Output of a DFT surrogate for real and hypothetical materials (not calculations)

AuAl2O3 [No. 164], (10-12) facet by ML-r2SCAN+rVV10 -> surface energy 1.60 J/m²
OsW8Si18 [No. 139] by ML-r2SCAN meta-GGA -> formation energy -0.32 eV per atom